Estimated by a model fitted to DFT

surrogate HSE06 gives the O vacancy in the first coordination shell of a single Li atom replacing In in bixbyite In2O3 a binding energy for E_F pinned at mid-gap of 2.26 eV. ML-predicted HSE06 predicts that the Cl_i-F_i complex in Si-I has an energy lowering upon pairing, Cl_i(+1) + F_i(+1) → Cl_i–F_i(+2) of 0.17 eV. ML-HSE06 gives a nearest-neighbor pair of a silicon atom occupying a germanium site and a B_Ge substitution in zinc-blende SiGe (F-43m) (an ordered alloy) a binding energy for E_F pinned at the conduction band's bottom of -0.03 eV. surrogate HSE06 gives the Ga_C-Mg_C complex in 4H-SiC (P63mc) a binding energy for E_F pinned at the valence band's top of 0.76 eV.